Surrogate-model predictions

When P21/m TaSe3(10-2) on P6/mmm ThNi2(0001) is calculated with ML-r2SCAN+rVV10, the work of separation W_sep is 2.08 J m⁻². We ran ML-r2SCAN+rVV10 on Fm-3m Fe3Si(100) on Pm-3m FeCo(110) and found that its work of separation W_sep is 4.75 J m⁻². We ran ML-r2SCAN+rVV10 on the Au (001)/BeO (10−10) interface (remark: this method failed a lab check: a work of adhesion's change between two substrates) and found that its work of separation W_sep is 0.62 J m⁻². When trirutile-type MgTa2O6 (100)/rhombohedral GeTe (11-20) is calculated with ML-r2SCAN+rVV10, the work of separation W_sep is 0.31 J m⁻². When cubic HoTl (100)/rhombohedral ZnTiO3 (10-14) is calculated with ML-r2SCAN+rVV10 (remark: this method failed a lab check: work of separation), the work of separation W_sep is 2.91 J m⁻². When the Nb (110)/VB (111) interface is calculated with ML-r2SCAN+rVV10 (remark: this method has passed no lab check, and failed one on pairs that react), the work of separation W_sep is 4.73 J m⁻². We ran ML-r2SCAN+rVV10 on hexagonal Cd (10-11)/zircon-type CaCrO4 (101) (remark: this method failed a lab check: work of separation) and found that its work of separation W_sep is 0.62 J m⁻². We ran ML-r2SCAN+rVV10 on cubic PbTe (100)/trigonal MgBr2 (0001) and found that its work of separation W_sep is 0.21 J m⁻². When B1 TbTe (100)/body-centered cubic Na (100) is calculated with ML-r2SCAN+rVV10, the work of separation W_sep is 0.59 J m⁻². We ran ML-r2SCAN+rVV10 on body-centered cubic Na (100)/monoclinic HgCdO2 (100) (remark: this method failed a lab check: work of separation) and found that its work of separation W_sep is 1.15 J m⁻². We ran ML-r2SCAN+rVV10 on cubic InSb (110)/half-Heusler DyNiSb (110) and found that its work of separation W_sep is 1.56 J m⁻². We ran ML-r2SCAN+rVV10 on Pd(111) on Li-ended LiAlO2(101) (γ-LiAlO2 structure) (remark: this method failed a lab check: a work of adhesion's change between two substrates) and found that its work of separation W_sep is 0.77 J m⁻². We ran ML-r2SCAN+rVV10 on B2 LiTl (100)/rhombohedral KNdTe2 (10-11) (remark: this method failed a lab check: work of separation) and found that its work of separation W_sep is 0.49 J m⁻². We ran ML-r2SCAN+rVV10 on Cmcm CrB(010) on I4/mmm Ba2ZrO4(001) (remark: this method failed a lab check: work of separation) and found that its work of separation W_sep is 1.47 J m⁻². We ran ML-r2SCAN+rVV10 on orthorhombic Gd3NbO7 (010)/rhombohedral RbSmO2 (10-14) and found that its work of separation W_sep is 1.1 J m⁻². We ran ML-r2SCAN+rVV10 on tetragonal YSi2 (001)/orthorhombic Pd3Te2 (110) and found that its work of separation W_sep is 2.67 J m⁻². When the Cu (001)/BaO-terminated BaZrO3 (001) interface is calculated with ML-r2SCAN+rVV10 (remark: this method failed a lab check: a work of adhesion's change between two substrates), the work of separation W_sep is 0.81 J m⁻². We ran ML-r2SCAN+rVV10 on D0a Cu3Al (100)/orthorhombic NbB (010) and found that its work of separation W_sep is 3.83 J m⁻². When MgCu2-type NdPt2 (110)/tetragonal InGaP2 (100) [zincblende (110)] is calculated with ML-r2SCAN+rVV10 (remark: this method failed a lab check: work of separation), the work of separation W_sep is 2.17 J m⁻². We ran ML-r2SCAN+rVV10 on orthorhombic Rb2Se3 (010)/cubic MgS (100) and found that its work of separation W_sep is 0.3 J m⁻². We ran ML-r2SCAN+rVV10 on Immm Nb3B4(001) on Fmmm Rb2P3(111) (remark: this method failed a lab check: work of separation) and found that its work of separation W_sep is 1.65 J m⁻². When Al(111) on HfO2(110) (polar orthorhombic hafnia structure) is calculated with ML-r2SCAN+rVV10 (remark: this method failed a lab check: a work of adhesion's change between two substrates), the work of separation W_sep is 1.38 J m⁻². When tetragonal Zn3P2 (001)/orthorhombic CaZrO3 (010) is calculated with ML-r2SCAN+rVV10, the work of separation W_sep is 1.03 J m⁻². When L12-ordered CuAu3 (100)/orthorhombic PdSe2 (001) is calculated with ML-r2SCAN+rVV10 (remark: this method failed a lab check: work of separation), the work of separation W_sep is 1.5 J m⁻². We ran ML-r2SCAN+rVV10 on cubic CaSe (100)/rhombohedral CuRhO2 (01-12) and found that its work of separation W_sep is 1.14 J m⁻². When cubic YB6 (110)/tetragonal KN3 (112) is calculated with ML-r2SCAN+rVV10 (remark: this method failed a lab check: work of separation), the work of separation W_sep is 1.06 J m⁻². When monoclinic MoTe2 (001)/tetragonal Sn (101) is calculated with ML-r2SCAN+rVV10, the work of separation W_sep is 0.49 J m⁻². We ran ML-r2SCAN+rVV10 on rhombohedral CdCl2 (0001)/cubic Li2Te (111) and found that its work of separation W_sep is 0.19 J m⁻². We ran ML-r2SCAN+rVV10 on rhombohedral Ti8C5 (01-12)/tetragonal SrTiN2 (001) (remark: this method failed a lab check: work of separation) and found that its work of separation W_sep is 0.9 J m⁻². We ran ML-r2SCAN+rVV10 on Pm-3m FeNi3(100) on R-3m Pt2Te3(0001) and found that its work of separation W_sep is 1.93 J m⁻². We ran ML-r2SCAN+rVV10 on the Sr (001)/Zr-terminated Zr2SnC (0001) interface (remark: this method has passed no lab check, and failed one on pairs that react) and found that its work of separation W_sep is 1.56 J m⁻². We ran ML-r2SCAN+rVV10 on cubic CsF (100)/rhombohedral KNdS2 (10-11) and found that its work of separation W_sep is 0.36 J m⁻².